Machine-learning estimates, not calculations

Task: estimate the ML-predicted r2SCAN+rVV10 result for Cu(001)/CaTiO3(100) (orthorhombic perovskite type) (remark: this method failed a lab check: a work of adhesion's change between two substrates).
Answer: reversible work per unit area to separate the interface into two free surfaces 1.05 J/m²

Task: estimate the ML-predicted r2SCAN+rVV10 result for Fm-3m Cu(100) on Pmmn Cu3Ge(001).
Answer: work per unit area to separate the interface into two free surfaces 2.94 J/m²

Q: What does ML-predicted r2SCAN+rVV10 give for Pm-3n V3Si(111) on Fm-3m Ag(111)?
A: The work per unit area to separate the interface into two free surfaces is 2.52 J/m².

Q: What does ML-predicted r2SCAN+rVV10 give for a ThNi2(10-10) (P6/mmm)/NiB(110) (Cmcm) stack?
A: The work per unit area to separate the interface into two free surfaces is 5.06 J/m².

Task: estimate the ML-predicted r2SCAN+rVV10 result for a Nb3B2(111) (P4/mbm)/MoC(10-10) (P-6m2) stack.
Answer: work per unit area to separate the interface into two free surfaces 5.11 J/m²

Task: estimate the ML-predicted r2SCAN+rVV10 result for a Ti3O(0001) (P-31c)/Cu2SnTe3(010) (Imm2) stack.
Answer: work per unit area to separate the interface into two free surfaces 2.49 J/m²

Q: What does ML-predicted r2SCAN+rVV10 give for a Mg(10-10) (P6_3/mmc)/YAlO3(100) (Pnma) stack (remark: this method failed a lab check: work of separation)?
A: The work per unit area to separate the interface into two free surfaces is 1.27 J/m².

Q: What does ML-predicted r2SCAN+rVV10 give for a PtSi(011) (Pnma)/Co(111) (Fm-3m) stack?
A: The work per unit area to separate the interface into two free surfaces is 3.35 J/m².

Q: What does ML-predicted r2SCAN+rVV10 give for a Zr(10-10) (P6_3/mmc)/Ag2F(01-11) (P-3m1) stack?
A: The work per unit area to separate the interface into two free surfaces is 3.54 J/m².

Q: What does ML-predicted r2SCAN+rVV10 give for Mg(0001) on SrMoO4(001) (scheelite structure) (remark: this method failed a lab check: a work of adhesion's change between two substrates)?
A: The reversible work per unit area to separate the interface into two free surfaces is 0.54 J/m².

Q: What does ML-predicted r2SCAN+rVV10 give for a V2C(110) (Pbcn)/GaAsO4(01-12) (P3_121) stack (remark: this method failed a lab check: work of separation)?
A: The work per unit area to separate the interface into two free surfaces is 3.68 J/m².

Task: estimate the ML-predicted r2SCAN+rVV10 result for a TaB2(10-11) (P6/mmm)/ScAlCO(10-11) (R-3m) stack (remark: this method failed a lab check: work of separation).
Answer: work per unit area to separate the interface into two free surfaces 1.81 J/m²

Task: estimate the ML-predicted r2SCAN+rVV10 result for a MgAl2C2(0001) (P-3m1)/SiO2(101) (I-42d) stack.
Answer: work per unit area to separate the interface into two free surfaces 1.38 J/m²

Task: estimate the ML-predicted r2SCAN+rVV10 result for a Ti3AlN(100) (Pm-3m)/LaAsTe(100) (Pnma) stack (remark: this method failed a lab check: work of separation).
Answer: work per unit area to separate the interface into two free surfaces 2.11 J/m²

Task: estimate the ML-predicted r2SCAN+rVV10 result for a Na3Sb(0001) (P6_3/mmc)/BeAl2O4(100) (Pnma) stack.
Answer: work per unit area to separate the interface into two free surfaces 1.69 J/m²

Task: estimate the ML-predicted r2SCAN+rVV10 result for Pna21 CdP2(100) on P2/c ScTaO4(110).
Answer: work per unit area to separate the interface into two free surfaces 0.48 J/m²